Approximate values: calculated results with some random noise added.

Estimated unrelaxed work of separation for Al2O3 with a crystalline TiC metal gate, with 7 interfacial O atoms per nm² (remark: a learned potential made the glass) (approximate r2SCAN): 1.97 J m⁻².
The approximate r²SCAN+rVV10 unrelaxed work of separation W_sep for 1L-BiOI supported on W(100) (remark: the sheet didn't stay whole) is about 1.02 J m⁻².
Density functional theory with approximate r²SCAN+rVV10 puts the unrelaxed work of separation W_sep for 1L-Sb2Te3 supported on Co(0001) at 0.8 J m⁻².
The approximate r²SCAN+rVV10 unrelaxed work of separation W_sep for monolayer HfS2 on Ru(0001) is 2.2 J m⁻².
If approximate r²SCAN+rVV10 is used for 1L-BiOI supported on PdTe2, the resulting unrelaxed work of separation W_sep is 0.0 J m⁻².
Property: unrelaxed work of separation W_sep; system: 1L-Bi2Te3 supported on TaC(100); approximate r²SCAN+rVV10 value: about 0.56 J m⁻².
Entry for HfO2 with a Ga metal gate (remark: a learned potential made the glass): approximate r2SCAN unrelaxed work of separation = about 0.6 J m⁻².
Entry for 1L-HfSe2 supported on Nb(100): approximate r²SCAN+rVV10 unrelaxed work of separation W_sep = about 2.5 J m⁻².
If you need the unrelaxed work of separation for ZrO2 with a NbY metal gate (remark: a learned potential made the glass), approximate r2SCAN gives about 4.15 J m⁻².
